Estimates, from a fitted model

Hint: CsAg5(PS4)2 has an ML-estimated energy gap of 2.7 eV.
Hint: Br6Cs2Se has an ML-estimated stiffness coefficient C44 of 9.7 GPa.
Hint: Al5TaBa4O14 has an ML-estimated energy gap of 5.9 eV.
Hint: Mo3Ni2Zr2C7 has an ML-estimated hardness of 4.83 gigapascals.
Hint: Cs0.92Tl0.08Cl has an ML-estimated bulk modulus K of 13 GPa.
Hint: CoI3 has an ML-estimated direct gap of 1.08 eV.
Hint: Mn2CsTe2 has an ML-estimated lattice thermal conductivity of 0.82 W m⁻¹ K⁻¹.
Hint: Co4YGe12 has an ML-estimated bulk modulus K of 100 GPa.
Hint: MnP0.96As0.04Se3 has an ML-estimated coefficient of thermal conductivity of 9.1 W m⁻¹ K⁻¹.
Hint: CoYAsO has an ML-estimated characteristic Debye temperature of 389 kelvin.
Hint: NiNdSb has an ML-estimated coefficient of thermal conductivity of 4.83 W m⁻¹ K⁻¹.
Hint: Fe2PrB2C has an ML-estimated electrical resistivity of 94 μΩ cm.